Estimates, from a fitted model

props['hexagonal Cd0.75Hg0.25Se (space group P63mc)']['ML-estimated lattice constant a'] = '4.203 Å'